At the ML model of a dielectric-dependent hybrid+SOC level, the Sr₀.₅Pb₀.₅Ti₀.₇₅Ge₀.₂₅O₃/LaScO₃ heterojunction, coherently strained to (001)-oriented NdGaO₃ (remark: this method failed a lab check) shows a valence-band offset (Sr₀.₅Pb₀.₅Ti₀.₇₅Ge₀.₂₅O₃ minus LaScO₃) of 0.94 eV.